We used a machine-learned model to estimate what the named method would give for every value below; these are not calculations or measurements. Some random noise has been added.

For the In(101)/ZrO$_2$(101) (tetragonal zirconia structure) junction incorporating H at 0.75 monolayer coverage (remark: this method failed a lab check: a work of adhesion's change between two substrates), the interfacial work of separation (both surfaces relaxed, impurity retained by the one that binds it more strongly) expected from ML-r2SCAN+rVV10 is about 0.29 J/m².
Q: What is the ML-r2SCAN+rVV10 relaxed film-substrate work of separation for an interface holding F at 10.9 atoms per nm² between K(110) and Hf-ended HfB$_2$(0001) (aluminium diboride type) (remark: this method has passed no lab check, and failed one on pairs that react)? A: 0.68 J/m².
Using ML-r²SCAN, we find that the work of separation for Au(001) on IrO$_2$(100) (rutile type) with a sheet density of 1.3e15 Al atoms per cm² trapped beneath the film (remark: not checked against measurements) is 1.8 J/m².
For the relaxed work of separation for the interface between Rh(111) and O-ended PtCoO$_2$(0001) (delafossite type) containing 12.5 atoms of Ti per square nanometre (remark: this method has passed no lab check, and failed one on pairs that react), the ML-r2SCAN+rVV10 value is about 6.8 J/m².
The table lists the ML-r²SCAN relaxed interfacial work of separation for the Na(110)/Al$_2$O$_3$(0001) (corundum structure) stack with O at a coverage of 0.88 ML between the layers (remark: not checked against measurements) as 2.52 J/m².
ML-r²SCAN impurity-modified work of separation for an overlayer of Cr(110) on HfO$_2$(-111) (baddeleyite structure) with 1.1e15 F atoms per square centimetre at the buried interface (remark: not checked against measurements): 0.51 J/m².
If you need the work of separation (relaxed separated slabs minus the joined interface, per unit area, with the impurity on its preferred side) for Ru(0001)/PbO(001) (litharge type) with 7.4 atoms of F per square nanometre between film and substrate (remark: this method failed a lab check: a work of adhesion's change between two substrates), ML-r2SCAN+rVV10 gives 1.14 J/m².
Density functional theory with ML-r²SCAN puts the impurity-modified work of separation for AgMg(110) on IrO$_2$(100) (rutile type) with H at a coverage of 2/3 ML where the two meet (remark: not checked against measurements) at 2.5 J/m².
Evaluating the relaxed separation work for a film of Pb(111) on MoSi$_2$(001) (molybdenum disilicide type) with 2.9e14 atoms/cm² of N at the interface (remark: this method has passed no lab check, and failed one on pairs that react) with ML-r2SCAN+rVV10 gives 1.4 J/m².
With ML-r2SCAN+rVV10, the relaxed separation work (lower of the values for leaving the impurity on the film or on the substrate) for Ni(111) on ZrO$_2$(100) (polar orthorhombic hafnia structure) with S at a coverage of 0.53 ML where the two meet (remark: this method failed a lab check: a work of adhesion's change between two substrates) is about 0.3 J/m².
The table lists the ML-r2SCAN+rVV10 interfacial work of separation (both surfaces relaxed, impurity retained by the one that binds it more strongly) for the Ag(001)/In$_2$O$_3$(0001) (corundum structure) junction incorporating 13.4 atoms/nm² of P (remark: this method failed a lab check: a work of adhesion's change between two substrates) as 1.14 J/m².
The ML-r2SCAN+rVV10 functional places the relaxed film-substrate work of separation for Y(0001) on ZrO$_2$(001) (tetragonal zirconia structure) with 1.67 ML of F between them (remark: this method failed a lab check: a work of adhesion's change between two substrates) at 1.6 J/m².
The ML-r²SCAN result for the relaxed separation work of an overlayer of Ta(110) on Al-ended Ti$_2$AlN(0001) (211 MAX type) with 5.2 Si atoms per square nanometre at the buried interface (remark: not checked against measurements) is 2.31 J/m².
For Au(111) on Co-ended CoSi(111) (FeSi type) with 8.0e14 Cl atoms per square centimetre trapped beneath the film (remark: not checked against measurements), the ML-r²SCAN relaxed work of separation is about 0.0 J/m².
Evaluating the work of separation (relaxed separated slabs minus the joined interface, per unit area, with the impurity on its preferred side) for an interface holding 7.9 atoms/nm² of C between Sb(0001) and GaN(11-20) (wurtzite type) (remark: this method failed its lab check) with ML-r2SCAN+rVV10 gives 0.54 J/m².
What does ML-r2SCAN+rVV10 give for the relaxed film-substrate work of separation of Co(0001)/TiO$_2$(101) (rutile structure) with 9.3e14 Zr atoms per square centimetre between film and substrate (remark: this method failed a lab check: a work of adhesion's change between two substrates)? about 2.6 J/m².
Turning to the Ag(111)/MoB(112) (α-MoB type) stack with Cl at 0.25 monolayer coverage between the layers (remark: not checked against measurements), the ML-r²SCAN work of separation amounts to 0.61 J/m².
